CuRh₂Sc₅ [Pbam] was studied in ML-r²SCAN, where its rms electron group velocity at E_F equals 2.33 ×10⁵ m/s.
Within ML-r²SCAN, Al₄BiSn₃Sr₂ [P-4m2] is found to have an rms electron group velocity at E_F of 9.2 ×10⁵ m/s.
Within ML-r²SCAN, Ga₂Ni₂Zr [Pmmn] is found to have an rms electron group velocity at E_F of 4.18 ×10⁵ m/s.
Within ML-r2SCAN+rVV10, AgTe₃Y₂ [Immm] is found to have an rms electron group velocity at E_F of 6.15 ×10⁵ m/s.